Estimates from a network trained on simulations for possibly hypothetical materials (not calculations):

triclinic K₃V₃TeS₉ (P1) was studied in ML-r2SCAN + spin-orbit coupling, where its valence-band spin-splitting constant equals 0.092 eV Å.
Within ML-r2SCAN + spin-orbit coupling, Ca4TiN4 (P-1) is found to have a valence-band spin-splitting constant of 0.000 eV Å.